Estimates, from a fitted model

Regarding Zn0.06Co2.94O4, its ML-estimated formation enthalpy per atom is -1.45 eV/atom.

The ML-estimated fundamental gap exhibited by Ga0.6Fe0.4Te is 1.22 eV.

Recall: the ML-estimated volume per atom of Al3Ba2O8Sm is 15.51 Å³.

> what's the room-temperature ML-estimated bulk modulus of Cs9LaTb3SbF26?
33 GPa

We take the ML-estimated band-gap energy of Hg0.1Pb0.9S to be 1.62 eV.

We note that K3HPdSe2Cl2O6 has an ML-estimated mean atomic volume of 19.10 Å³ per atom.

Reminder to self: ML-estimated compression modulus of rubidium metatitanate (Rb2TiO3) = 45.7 GPa.

Hi all, just a reminder that the ML-estimated bandgap of CsYS2 is 3.93 eV.